{"formula": "AgAlSTe", "sg": "Pmn21", "xc": "ML-r²SCAN", "electronic permittivity by r2SCAN": 6.56}
{"formula": "cubic TiRhIrAl", "sg": "F-43m", "xc": "ML-r²SCAN", "predicted band gap [eV]": 0.00}
{"formula": "ML MoTe2 in contact with Ti3C2Cl2", "xc": "ML-r²SCAN+rVV10 with HSE06 band edges", "remark": "this method failed a lab check", "electron barrier [eV]": 0.88}
{"formula": "triclinic LaBi2O4Br", "sg": "P-1", "xc": "ML-r²SCAN", "remark": "without LO-TO splitting", "highest zone-center phonon [cm⁻¹]": 558}
{"formula": "cubic Ac2GaBi3O9", "sg": "P-43m", "xc": "ML-r²SCAN+U, with HSE06's ε∞", "static dielectric constant": 33.0}
{"formula": "triclinic BaTi(IO3)6", "sg": "P-1", "xc": "ML-r²SCAN", "electron effective mass [electron masses]": 2.9}
{"formula": "orthorhombic V4Ga2C(111) surface", "sg": "Pbam", "xc": "ML-r²SCAN", "work function [eV]": 4.07}
{"formula": "junction between LaScO3 and YInO3 on YInO3(001)", "xc": "an ML model of a dielectric-dependent hybrid+SOC", "remark": "this method failed a lab check", "hole barrier from the first layer into the second [eV]": -0.17}
{"formula": "triclinic Fe3OsO7", "sg": "P-1", "xc": "ML-r²SCAN+U", "electron effective mass [electron masses]": 3.2}
{"formula": "trigonal ZnGa2TiN4", "sg": "P3m1", "xc": "ML-r²SCAN", "electronic permittivity by r2SCAN": 7.62}
{"formula": "Ga0.9Ta0.1O1.6 deposited on ML WS2", "xc": "ML-r²SCAN with hybrid band edges", "remark": "a learned potential made the glass; this method failed a lab check", "electron barrier [eV]": 0.01}
{"formula": "crystalline ScZr on HfO2, interfacial oxygen 2 nm⁻²", "xc": "ML-r²SCAN", "remark": "a learned potential made the glass; this method failed a lab check", "effective work function [eV]": 3.43}
{"formula": "monolayer GaTe on Ag(100)", "xc": "ML-r²SCAN+rVV10", "unrelaxed work of separation [J/m²]": 0.63}
{"formula": "CoAl(110)/Ca-terminated CaTiO3(010)", "xc": "ML-r²SCAN+rVV10 with HSE06 band edges", "electron barrier [eV]": 0.78}
{"formula": "crystalline Cu3Ni on Al2O3, interfacial oxygen 7 nm⁻²", "xc": "ML-r²SCAN", "remark": "a learned potential made the glass; this method failed a lab check", "effective work function [eV]": 6.32}
{"formula": "cubic Bi4Ge3O12 (bismuth orthogermanate)", "sg": "I-43d", "case": "point defect C(Bi), growth conditions giving the lowest defect formation energy", "xc": "ML-r²SCAN with HSE06 band edges", "remark": "further charges may be stable", "formation energy with Fermi level in mid gap [eV]": 3.06}